Surrogate-model predictions

With ML-estimated HSE06, we obtain for La on C's site next to S on C's site in 4H-SiC a binding energy in the neutral charge state of 1.56 eV.

With ML-HSE06, we obtain for the Cr interstitial as a nearest neighbour of N occupying one Si site in diamond cubic Si a binding energy for E_F pinned at the valence band's top of 0.72 eV.

With ML-estimated HSE06, we obtain for a complex of a Co interstitial and a Co atom at an interstitial site in zinc-blende InP a binding energy when E_F lies at the valence band's top of -0.7 eV.

With surrogate HSE06, we obtain for the F_i-Na_i pair in alpha-quartz SiO2 (P3221) a fixed-charge binding energy (q = +1) of 0.25 eV.

With surrogate HSE06, we obtain for Be on Hf's site next to W on Hf's site in ferroelectric orthorhombic HfO2 a binding energy (positive if they attract) (Be_Hf(-2) + W_Hf(+1) → Be_Hf–W_Hf(-1)) of 0.72 eV.

With ML-estimated HSE06, we obtain for the N interstitial and P on the Zr sublattice side by side in monoclinic ZrO2 (P21/c) a stabilization energy of the pair in P_Zr(-1) + N_i(-2) → P_Zr–N_i(-3) of 0.72 eV.

With estimated HSE06, we obtain for Mn in place of one Al atom next to an Al atom at an interstitial site in w-AlN a binding energy (positive if they attract) (Mn_Al(0) + Al_i(+3) → Mn_Al–Al_i(+3)) of 1.24 eV.

With ML-predicted HSE06, we obtain for a vacancy of Ga next to interstitial N in wurtzite GaN a binding energy for all-neutral constituents of 4.8 eV.

Calculations on the 1NN complex of a single Be interstitial with a single H interstitial in bixbyite In2O3 (Ia-3) with estimated HSE06 yield a binding energy of the +1 complex of -0.23 eV.

With ML-predicted HSE06, we obtain for one S atom in place of a host O atom in the first coordination shell of Ga at a site normally held by Al in alpha-Al2O3 (R-3c) a stabilization energy of the pair in Ga_Al(0) + S_O(+2) → Ga_Al–S_O(+2) of 0.29 eV.

Calculations on Ca on Hf's site next to In on Hf's site in HfZrO4 (Pc) (an ordered alloy) with ML-estimated HSE06 yield a binding energy for all-neutral constituents of 0.68 eV.

With ML-estimated HSE06, we obtain for Ba at a site normally held by Si immediately neighbouring Nb at a site normally held by Si in beta-Si3N4 (P63/m) an energy gain upon Ba_Si(-1) + Nb_Si(+1) → Ba_Si–Nb_Si(0) of 1.29 eV.